# Properties predicted by machine learning for materials that may not exist (not first-principles results)

[ML-RPBE] LuCu2InTe4 (211) surface (I-4): energy of hydrogen adsorption with the revised Perdew–Burke–Ernzerhof (RPBE) functional = 0.28 eV
[ML-HSE06 hybrid DFT] Pb2H6N3O4PS (Cc): predicted electronic band gap = 4.07 eV
[ML-r2SCAN meta-GGA] amorphous Al47Co53 (remark: a learned potential made the glass; the modulus is about 15% above a fully relaxed glass's): Young's modulus of elasticity = 156 GPa
[ML-RPBE] PtAu2ZrO5 (011) surface (P-1): energy of chlorine adsorption with the revised Perdew–Burke–Ernzerhof (RPBE) functional = -0.22 eV
[ML-r2SCAN meta-GGA] crystalline LaZr on amorphous HfO2 with 7 O/nm² between them (remark: a learned potential made the glass): work per unit area to separate the interface without relaxation = 3.30 J/m²
[ML-r2SCAN meta-GGA] SrPtSi2 (Cmcm), (131) surface: vacuum work function = 3.64 eV
[ML-r2SCAN meta-GGA] WIr/Ge(110) metal-semiconductor junction: interfacial energy per unit area (γ_int) = 1.01 J/m²
[ML-r2SCAN+rVV10 with HSE06 band edges] R-3m Ti5Al2C3(0001) on R-3m Cs2O(0001) (remark: this method failed a lab check): n-SBH = 1.75 eV